ML estimates.

ML-r²SCAN gives Sc2Cu4Zn3 (C2/m) a compression modulus of 110 GPa.

ML-r²SCAN gives the (111) surface of GaTa (Cmmm) a work function φ of 4.5 eV.

ML-r²SCAN gives hexagonal Zr3Ta15Re20Ag2 (P-62m, No. 189) a ρ(300 K) of 35 μΩ·cm.

ML-HSE predicts that monoclinic Sr4Ca4In2Te8O (11-3) (C2/m, No. 12) (from the bulk band edges) has a valence band maximum below the vacuum level of 4.1 eV.

an ML model of a dielectric-dependent hybrid + spin-orbit coupling predicts that the SrTiO3/Ca0.5Pb0.5Sn0.5Ti0.5O3 interface on SrTiO3(001) (remark: this method failed a lab check) has a valence-band offset (SrTiO3 minus Ca0.5Pb0.5Sn0.5Ti0.5O3) of -0.9 eV.

ML-r2SCAN+rVV10 gives cubic KF(100) covered by rhombohedral TeO3(01-12) (remark: this method failed a lab check) a work of separation per unit area of 0.3 J/m2.

an ML model of a learned potential predicts that melt-quenched amorphous 75Al2O3–25Sc2O3 (mol%) has a mass per unit volume of 3.2 g/cm3.

an ML model of a learned potential predicts that melt-quenched amorphous Si11As9Te80 has a mass per unit volume of 5.2 g/cm3.

ML-r²SCAN predicts that melt-quenched amorphous 86.4SiO2–11.4Ta2O5–2.3La2O3 (mol%) (remark: a learned potential made the glass) has a formation energy per atom of -3.0 eV atom⁻¹.

ML-r2SCAN+rVV10 with HSE06 band edges predicts that monoclinic NbAs2(20-1) on top of orthorhombic K2Se3(100) (remark: this method failed a lab check) has a φBn of 0.7 eV.

ML-r2SCAN with hybrid band edges gives an amorphous Nb0.6Ge0.4O2.3/4H-SiC stack (remark: a learned potential made the glass; this method failed a lab check) a CBO (Nb0.6Ge0.4O2.3 relative to 4H-SiC) of 0.3 eV.

ML-HSE06 + spin-orbit coupling gives the GaAs/In0.625Al0.25Ga0.125P interface on ZnSe(001) (remark: this method failed a lab check) a conduction-band offset (In0.625Al0.25Ga0.125P minus GaAs) of 0.2 eV.

ML-r²SCAN gives monoclinic AcFeN2 (C2/c, No. 15) a plasma energy of 1.0 eV.

ML-r²SCAN predicts that orthorhombic YPdCu (112) (Pmma, No. 51) has a surface energy σ of 1.2 J/m2.

ML-r²SCAN gives trigonal Hf3MoIn2 (P-3m1, No. 164) a ρ(300 K) of 54 μΩ·cm.

ML-r2SCAN with HSE06's shift gives melt-quenched amorphous 44.7TiO2–28.7HfO2–20.2ZnO–6.4Y2O3 (mol%) (remark: a learned potential made the glass; this method failed a lab check) an estimated Tauc gap energy ET of 4.3 eV.

ML-r2SCAN with HSE06 band edges gives Fe_Sc in tetragonal Sc3Nb2InNiSe9 (P4/nmm, No. 129) (remark: further charges may be stable) a (0/-1) CTL above the VBM of 0.4 eV.

ML-BEEF-vdW, on RPBE's structures predicts that the (111) face of orthorhombic titanium monosilicide (TiSi) (Cmcm, No. 63) has an O adsorption energy (BEEF-vdW) of -1.4 eV.

ML-r²SCAN predicts that GeV2N4 (I-4m2) has an estimated bandgap of 0.0 eV.

ML-r2SCAN+rVV10 predicts that cubic CsCl(110) covered by TiSi2(111) (Fddd) (remark: this method failed a lab check) has a work of separation per unit area of 0.3 J/m2.

ML-r²SCAN predicts that the amorphous SiO2/HfMo interface (remark: a learned potential made the glass) has a rigid work of separation of 2.9 J/m2.

ML-r2SCAN+rVV10 gives NiAl(110) on PbWO4(101) (scheelite structure) (remark: this method failed a lab check) an interface separation energy of 0.6 J/m2.

ML-r²SCAN gives Ti3Ga2Si4 (Amm2) a compression modulus of 133 GPa.

ML-r2SCAN on a learned potential's paths gives vacancy-mediated Be self-diffusion in triclinic BeSi2O5 (P-1, No. 2) (ion charge: 2, path: the easiest) a migration barrier Em of 2.0 eV.